Estimates from a network trained on simulations for real and hypothetical materials

With ML-r²SCAN, we obtain for a (110)-oriented orthorhombic Bi₂MoSe₆ surface (Pca2₁) (from the bulk band edges) an ionization potential (IP) of 5.43 eV.

With ML-r2SCAN+U, we obtain for the (010) surface of CaMn3O6 (P21/c) (from the bulk band edges) an ionization potential (IP) of 6.05 eV.

With ML-r2SCAN+U, we obtain for the (31-42) surface of Sr6LaFe(BO3)6 (R-3) (from the bulk band edges) an ionization potential (IP) of 5.75 eV.

With ML-r2SCAN+U, we obtain for a (01-12)-oriented trigonal SrCo₂(PO₄)₂ surface (P-3) (from the bulk band edges) an ionization potential (IP) of 6.80 eV.

With ML-r²SCAN, we obtain for a (001)-oriented triclinic Zr₇SnO₁₆ surface (P-1) (from the bulk band edges) an ionization potential (IP) of 7.15 eV.

With ML-HSE06, we obtain for the (100) surface of BaBiO(PO4) (P-1) (from the bulk band edges) an ionization potential (IP) of 6.22 eV.

Calculations on the (101) face of tetragonal CaS₂ (calcium disulphide) (I4/mcm) (from the bulk band edges) with ML-HSE06 yield an ionization potential (IP) of 4.58 eV.

With ML-r²SCAN, we obtain for the (10-11) face of hexagonal Na₃As (trisodium arsenide) (P6₃/mmc) (from the bulk band edges) an ionization potential (IP) of 2.68 eV.

With ML-r2SCAN+rVV10, we obtain for a (001)-oriented orthorhombic SrSnO₂ surface (Pmmn) (from the bulk band edges) an ionization potential (IP) of 5.47 eV.

With ML-r2SCAN+U, we obtain for the (105) surface of BeCa4O5 (Immm) (from the bulk band edges) an ionization potential (IP) of 4.33 eV.

With ML-r²SCAN, we obtain for a (0001)-oriented rhombohedral SrLaGaTiO₆ surface (R3) (from the bulk band edges) an ionization potential (IP) of 5.23 eV.

Calculations on the (011) surface of RaSr2In2S6 (P21212) (from the bulk band edges) with ML-r²SCAN yield an ionization potential (IP) of 5.28 eV.